Estimates, from a fitted model

The ML-estimated a lattice parameter shown by EuGa0.7In0.3Sn (P63/mmc, hexagonal) is 5.008 ångströms.
The ML-estimated a lattice parameter shown by CePt3B0.22Si0.78 (P4mm, tetragonal) is 3.854 ångströms.